Estimates from a network trained on simulations for real and hypothetical materials (not simulated directly)

We ran ML-r²SCAN on non-crystalline B0.67Si0.33OxNy (N/(N+O) = 0.23) (remark: a learned potential made the glass) and found that its static dielectric constant ε0 is 4.0.